# A fitted model's guesses for possibly hypothetical materials (not calculations)

Y2CGa in R3m; ML-r2SCAN; permittivity at 633 nm (ε1) 0.3
Sn<sub>20</sub>Pd<sub>5</sub>Pt<sub>2</sub>Rh<sub>3</sub> in #115; ML-r2SCAN; permittivity at 633 nm (ε1) -3.9
HfRhAu in #129; ML-r2SCAN; permittivity at 633 nm (ε1) 7.9
Y2CrGaC in P4/mmm; ML-r2SCAN; permittivity at 633 nm (ε1) 5.4
CaMgPtRu in #36; ML-r2SCAN; permittivity at 633 nm (ε1) -2.3
Sr<sub>2</sub>Li<sub>5</sub>Ge<sub>3</sub>Te<sub>5</sub>Au<sub>4</sub> in #160; ML-r2SCAN; permittivity at 633 nm (ε1) 7.7
CuAg2Au in P4/nmm; ML-r2SCAN; permittivity at 633 nm (ε1) -14.6
Y<sub>4</sub>BiPSe<sub>2</sub> in #123; ML-r2SCAN; permittivity at 633 nm (ε1) 4.4
Si5GaAl4 in P4/mmm; ML-r2SCAN; permittivity at 633 nm (ε1) -10.4
YPd<sub>2</sub>Sc<sub>9</sub> in #141; ML-r2SCAN; permittivity at 633 nm (ε1) -3.1
In<sub>5</sub>GaNb<sub>6</sub> in #12; ML-r2SCAN; permittivity at 633 nm (ε1) 3.5
TiPdPtMg in #216; ML-r2SCAN; permittivity at 633 nm (ε1) -1.8
MgAg12In3 in P4/mmm; ML-r2SCAN; permittivity at 633 nm (ε1) -18.1
AgPtS4 in C2/m; ML-r2SCAN+rVV10; permittivity at 633 nm (ε1) 8.8
La<sub>2</sub>RhGa<sub>10</sub> in #139; ML-r2SCAN; permittivity at 633 nm (ε1) -2.1
Mg<sub>8</sub>AlAu<sub>2</sub> in #12; ML-r2SCAN; permittivity at 633 nm (ε1) -24.6
Mg2Rh3Sr in P-3m1; ML-r2SCAN; permittivity at 633 nm (ε1) -5.8
Ti<sub>2</sub>NbZnAu<sub>8</sub> in #12; ML-r2SCAN; permittivity at 633 nm (ε1) -0.3
Mg<sub>4</sub>BiTe<sub>2</sub>Se in #10; ML-r2SCAN+rVV10; permittivity at 633 nm (ε1) 7.0
Y2Pt3SnAl4 in P-4m2; ML-r2SCAN; permittivity at 633 nm (ε1) -3.6
LaPaAl2Fe2 in C2/m; ML-r2SCAN; permittivity at 633 nm (ε1) 1.9
ErAuIn in #189; ML-r2SCAN; permittivity at 633 nm (ε1) -0.9
LaIn<sub>2</sub>Pt in #62; ML-r2SCAN; permittivity at 633 nm (ε1) 1.1
Ba2O3B5 in C2; ML-r2SCAN; permittivity at 633 nm (ε1) 4.2